orthorhombic Sr₂SmB₃O₆F₄ [#35] | ML-HSE06 | high-frequency dielectric constant ε∞: 2.5
monoclinic AgCd₃Hf₃F₂₀ [#12] | ML-HSE06 | high-frequency dielectric constant ε∞: 2.4
monoclinic Y₄CuPS₆O₄ [#8] | ML-r2SCAN | high-frequency dielectric constant ε∞ (r2SCAN): 5.6
MgPNS2 [R-3] | ML-r2SCAN | high-frequency dielectric constant ε∞ (r2SCAN): 4.3
trigonal PdW₂O₈ [#164] | ML-HSE06 | high-frequency dielectric constant ε∞: 4.6
double perovskite NaLa₂OsO₆ | ML-r²SCAN and HSE06 | high-frequency dielectric constant ε∞: 4.5
triclinic SrMnV₂O₇ [#2] | ML-r2SCAN | high-frequency dielectric constant ε∞: 4.4
triclinic OsMo₇Se₁₆ [#1] | ML-r2SCAN | high-frequency dielectric constant ε∞ (r2SCAN): 14
Bi3InSn2O8 [C2/m] | ML-r²SCAN and r²SCAN+rVV10 | high-frequency dielectric constant ε∞: 6.2
hexagonal Ca₂Ge₅Si₃O₁₈ [#174] | ML-HSE06 | high-frequency dielectric constant ε∞: 2.8
trigonal Hf₂N₂Se [#164] | ML-HSE06 | high-frequency dielectric constant ε∞: 8.0
tetragonal TiNbO₄ [#109] | ML-HSE06 | high-frequency dielectric constant ε∞: 5.7
Tl3GaS3 [P21/m] | ML-r2SCAN | high-frequency dielectric constant ε∞: 7.8
orthorhombic LaMg₂O₂(PO₄) [#62] | ML-HSE06 | high-frequency dielectric constant ε∞: 3.0
Rb2SrZn2Si2H12 [R-3m] | ML-r2SCAN | high-frequency dielectric constant ε∞ (r2SCAN): 3.1
tetragonal K₃SbS₄ [#114] | ML-r2SCAN | high-frequency dielectric constant ε∞ (r2SCAN): 3.7